Estimated by a model fitted to DFT

MAX-phase Ti2GaN(0001)/hexagonal YCu5(10-10) stack by ML-predicted r2SCAN+rVV10 -> W_sep 3.7 J m⁻²
tetragonal Nb3Si(100)/monoclinic TaON(100) stack by ML-predicted r2SCAN+rVV10 (remark: this method failed a lab check: work of separation) -> W_sep 2.5 J m⁻²